Predictions of a model fitted to DFT for known or invented materials (not first-principles results).

We ran ML-r2SCAN meta-GGA on the Ru(Rh) alloy at 400 K and found that its ΔG_seg at grain boundaries is -0.20 eV. When the W(B) alloy at 750 K is calculated with ML-r2SCAN meta-GGA, the ΔG_seg at grain boundaries is -3.41 eV. We ran ML-r2SCAN meta-GGA on Be in hcp Co at 750 K and found that its ΔG_seg at grain boundaries is -0.28 eV. When Hg in Ru at 600 K is calculated with ML-r2SCAN meta-GGA, the ΔG_seg at grain boundaries is -0.90 eV.